# A fitted model's guesses for possibly hypothetical materials (not simulated directly)

formula; symmetry; method; remark; result
LiCrGe2O6; C2/c; ML-r2SCAN+U; -; electron effective mass m* 2.69 m₀
In0.5Al0.5As0.75P0.25–ZnS heterointerface, (001) orientation, at the in-plane lattice constant of InAs; -; ML-HSE06 with spin–orbit coupling; this method failed a lab check; ΔEv (In0.5Al0.5As0.75P0.25 relative to ZnS) 0.63 eV